Estimates for ideal, clean interfaces

Formula, Functional, Remark, Work of separation (WoS) [J/m²]
hexagonal AuSn(10-10) deposited on hexagonal BN(0001), ML-r2SCAN+rVV10, this method failed a lab check: work of separation, 0.3